amorphous Cu31Zr28P25Au16 oxide
functional: ML-DFT (r2SCAN)
remark: a learned potential made the glass
static k value: 13.0

melt-quenched amorphous B₃₉C₂₉Se₁₉N₁₃ (2.450 g/cc)
functional: ML-DFT (r2SCAN)
remark: a learned potential made the glass
static k value: 10.8

melt-quenched amorphous In₃₇Zr₃₃H₃₀ (2.564 g/cc)
functional: ML-DFT (r2SCAN)
remark: a learned potential made the glass
static k value: 18.7

melt-quenched amorphous Ga₀.₆₆Zn₀.₂₇In₀.₀₇O₁.₃₆₅
functional: ML-DFT (r2SCAN)
remark: a learned potential made the glass
static k value: 12.0

amorphous Si56B44 oxynitride with 10% N
functional: ML-DFT (r2SCAN)
remark: a learned potential made the glass
static k value: 3.86

melt-quenched amorphous TeO₂-In₂O₃-SnO₂ (32.7 mol% SnO₂ and 21.2 mol% In₂O₃, balance TeO₂)
functional: ML-DFT (r2SCAN)
remark: a learned potential made the glass
static k value: 16.0

melt-quenched amorphous Si₀.₄₉Mg₀.₃₄Ta₀.₁₇OxNy (N/(N+O) = 0.5)
functional: ML-DFT (r2SCAN)
remark: a learned potential made the glass
static k value: 11.0

amorphous W68Si32 oxynitride with 32% N
functional: ML-DFT (r2SCAN)
remark: a learned potential made the glass
static k value: 11.6